Estimates, from a fitted model

ML-estimated resistivity ρ [μΩ-cm]
NiPb2 30.6
LaCu0.99Ag0.01Bi 117
La3Ni2B1.8K0.2N2.92 66
Ca3Co4Sn13 72
Eu10Mn6As13 571
YAu3 20.4
AuPd2Sn 23.7
KCu4Te3 131
Zr4Cu2O 154
Cr2Fe 81
LaCuPO (P4/nmm, no. 129) 261
Mn6Pd16Ge7 (Fm-3m, no. 225) 61
TaHfInN 58
ordered In0.5Ga0.5 11.2
DySb2 (dysprosium diantimonide) (P6222, no. 180) 89
TlV2S2 225
CdOsN 108
Tm3Co29Ge4B10 109
ordered Hf0.5Ti0.5Ta0.5Nb0.5C2 53